formula; functional; remark; work of separation [J m⁻²]
CuGaSe2(110) [I-42d] with a Cu3VS4(110) [P-43m] overlayer; ML-r2SCAN+rVV10; this method failed a lab check; 0.75